rhombohedral Cs2Ba3Ag3Au15 (space group R3m) by ML-r²SCAN+rVV10 -> interband ε2 (0.5 eV) 52